These calculated values have been blurred a little, so none is exact

compound & space group & case & method & remark & result \\
\hline
C & Fd$\bar{3}$m & pair made of P on a lattice site and O on a lattice site (P$_{\mathrm{C}}$–O$_{\mathrm{C}}$) & approximate hybrid DFT (HSE06) & - & complex binding energy (E$_{F}$ at the VBM, energy cost of separating the pair) -0.42 eV \\
low quartz (SiO$_{2}$) & - & pair made of the Si vacancy and Zr at the Si position (V$_{\mathrm{Si}}$–Zr$_{\mathrm{Si}}$) & approximate hybrid DFT (HSE06) & Zr_Si–v_Si(-2) can rearrange into a lower defect; Zr_Si–v_Si(-2) may not be converged; Zr_Si–v_Si can rearrange into a lower defect & trap depth E$_{c}$ − E$_{t}$ (-/2-) 2.35 eV \\